# Machine-learning estimates (not simulated directly)

Nb8Fe3MnO24 [No. 1]; ML-r²SCAN+U (remark: without LO-TO splitting); highest Γ-point phonon frequency 869 cm^-1
ZnSc2S4 [Fd-3m], interstitial Ni, in the growth that favours it most; ML-r²SCAN with HSE06 band edges (remark: further charges may be stable); energy of defect formation with the Fermi level at the gap centre 0.6 eV
Zr3In2OF12 (10-11) [No. 166], from the bulk band edges; ML-DFT (r2SCAN); ionisation energy 6.5 eV
UCs2O4 [No. 55]; ML-hybrid DFT (HSE06); ε_inf 3.4
MgSe/GaAs heterojunction grown on In0.25Al0.75P(001); ML-HSE06 + SOC (remark: this method failed a lab check); conduction-band edge of GaAs above that of MgSe -0.2 eV
orthorhombic LaFeO3(100)/cubic ScPtSb(110); ML-r²SCAN+rVV10 with HSE06 band edges; valence-band edge of LaFeO3 above that of ScPtSb -2.9 eV
PtCaSr2 (221) [No. 63]; ML-r²SCAN+rVV10; work function φ 2.7 eV
a-YTaSiO<sub>x</sub> (Y:Ta:Si = 51:37:12); an ML model of a learned potential; mass density ρm 5.9 g/cm³
melt-quenched amorphous Ga0.54La0.37B0.09O1.5; ML-r²SCAN+rVV10 (remark: a learned potential made the glass); formation energy -2.7 eV/atom
MnTlBr3 [No. 62]; ML-r²SCAN and r²SCAN+rVV10; static dielectric constant ε0 14
amorphous Al77Nb19Hf4 oxide; ML-r²SCAN+rVV10 (remark: a learned potential made the glass); formation energy -3.2 eV/atom
SrZrO3/BiGaxIn1−xO3 (x = 0.75) heterojunction grown on PbZrO3(001); an ML model of a dielectric-dependent hybrid + SOC (remark: this method failed a lab check); conduction-band edge of BiGa0.75In0.25O3 above that of SrZrO3 -1.6 eV
P-3m1 SrZn2P2(0001) on R-3m RbYS2(10-11); ML-r²SCAN+rVV10 with HSE06 band edges; valence-band edge of SrZn2P2 above that of RbYS2 1.8 eV
BiScO3/Ba0.5Pb0.5SnO3 on BaSnO3(001); an ML model of a dielectric-dependent hybrid + SOC (remark: this method failed a lab check); conduction-band edge of Ba0.5Pb0.5SnO3 above that of BiScO3 -1.1 eV
TiSi2(001) [Cmcm] on cubic Li3Sb(111); ML-r²SCAN+rVV10 with HSE06 band edges (remark: this method failed a lab check); ΦBn 0.9 eV
stack with a mixed oxide of polonium (75%) and strontium (25%) between amorphous SiO2 and amorphous HfO2; ML-DFT (r2SCAN) (remark: a learned potential made the glass; this method failed a lab check; the HfO2 is largely crystalline); ΔVth -0.94 V
Ag5YSr2Se6 [No. 12], Ag_Sr defect, at the chemical potential limit most favorable to the defect; ML-r²SCAN with HSE06 band edges (remark: further charges may be stable); energy of defect formation with the Fermi level at the gap centre 0.2 eV
Bi4IrO9 [R-3c], (10-14) surface, from the bulk band edges; ML-hybrid DFT (HSE06); ionisation energy 5.7 eV
hexagonal YCu5(10-10) on rhombohedral RbHoSe2(10-14); ML-r²SCAN+rVV10 with HSE06 band edges (remark: this method failed a lab check; 4f levels left out); ΦBn 0.6 eV
ordered Sr0.5Ca1.5NbN3 [No. 26]; ML-hybrid DFT (HSE06); ε_inf 5.1
InxGa1−xAs (x = 0.375)/GaAs heterojunction grown on Al0.75Ga0.25As(001); ML-HSE06 + SOC (remark: this method failed a lab check); conduction-band edge of GaAs above that of In0.375Ga0.625As 0.3 eV
Sr4SbAsO [No. 107], Al_Sr defect; ML-r²SCAN+rVV10 with HSE06 band edges (remark: further charges may be stable); ε(+1/0) − Ev 1.4 eV
HfZr2C [R-3m]; ML-DFT (r2SCAN); formation energy per atom -0.5 eV/atom
amorphous ZrO2 with a Tc3Ru overlayer; ML-DFT (r2SCAN) (remark: a learned potential made the glass; this method failed a lab check); eWF 4.3 eV